compound; functional; remark; work of separation [J/m²]
film of Pt(001) on Zr-terminated CaZrO3(010) (orthorhombic perovskite structure); ML-r²SCAN+rVV10; this method failed a lab check; 1.67
film of RuAl(110) on WO3(010) (monoclinic tungsten trioxide structure); ML-r²SCAN+rVV10; this method failed a lab check; 1.00
film of Cd(0001) on LaPO4(001) (monazite structure); ML-r²SCAN+rVV10; this method failed a lab check; 0.45
film of Ir(001) on B-terminated YB2(0001) (aluminium diboride structure); ML-r²SCAN+rVV10; this method failed a lab check; 5.94
film of Pt3Sn(111) on MoO2(010) (tugarinovite structure); ML-r²SCAN+rVV10; this method failed a lab check; 0.85
film of Hf(0001) on TiO2(101) (anatase structure); ML-r²SCAN+rVV10; this method failed a lab check; 2.61
film of RuAl(110) on Ti-terminated Ti2AlN(0001) (211 MAX structure); ML-r²SCAN+rVV10; this method failed a lab check; 5.35
film of Rh(111) on Al2O3(0001) (corundum structure); ML-r²SCAN+rVV10; this method failed a lab check; 1.30
TiN(001) on WO3(001) (monoclinic tungsten trioxide structure); ML-r²SCAN+rVV10; this method failed a lab check; 1.32
film of Pt(111) on PtSi(111) (MnP structure); ML-r²SCAN+rVV10; this method failed a lab check; 3.59
film of Mg(0001) on Bi2O3(010) (bismite structure); ML-r²SCAN+rVV10; this method failed a lab check; 1.10
film of Rh(001) on NbSi2(11−21) (C40 structure); ML-r²SCAN+rVV10; this method failed a lab check; 5.25